Surrogate-model predictions

According to estimated r2SCAN+rVV10, AlP(100) on Lu₂WO₆(100) has a work of separation of 1.7 J/m2.

According to estimated r2SCAN+rVV10, Hf₂Ge(101) on HfTe₂(0001) has a work of separation of 0.9 J/m2.

According to estimated r2SCAN+rVV10, Zr(101̄1) on ZrTe(101̄1) has a work of separation of 2.7 J/m2.

According to estimated r2SCAN+rVV10, NdCd(111) on YFeO₃(110) (remark: this method failed a lab check: work of separation) has a work of separation of 2.6 J/m2.

According to estimated r2SCAN+rVV10, NbSe₃(001) on PdCu₃(100) has a work of separation of 1.7 J/m2.

At the estimated r2SCAN+rVV10 level, YZn(110) on MgB₂(101̄1) shows a work of separation of 2.5 J/m2.

According to estimated r2SCAN+rVV10, Hf₃Si₂(110) on Na₂Te(110) (remark: this method failed a lab check: work of separation) has a work of separation of 1.2 J/m2.

According to estimated r2SCAN+rVV10, Pbam Y4C5(110) on I-42d SiO2(110) (remark: this method failed a lab check: work of separation) has a work of separation of 2.2 J/m2.

At the estimated r2SCAN+rVV10 level, Ru₄Si₃(001) on FeNi(001) shows a work of separation of 4.3 J/m2.

At the estimated r2SCAN+rVV10 level, P63/mmc LiO(11-20) on Pm-3m CsBr(110) shows a work of separation of 0.7 J/m2.

According to estimated r2SCAN+rVV10, BaCl₂(100) on Sc₂Si₂O₇(010) has a work of separation of 0.7 J/m2.

According to estimated r2SCAN+rVV10, LiPb(011̄2) on β-MoTe₂(001) has a work of separation of 0.6 J/m2.

According to estimated r2SCAN+rVV10, GaS(0001) on CaCrO₄(110) has a work of separation of 0.2 J/m2.

According to estimated r2SCAN+rVV10, BaO(100) on InGaP₂(001) [zincblende (100)] has a work of separation of 1.3 J/m2.

At the estimated r2SCAN+rVV10 level, Pm-3m PrMg(100) on Pm-3m ZrIr3(111) shows a work of separation of 3.5 J/m2.

According to estimated r2SCAN+rVV10, MgGeAs₂(001) on PrOCl(001) has a work of separation of 0.5 J/m2.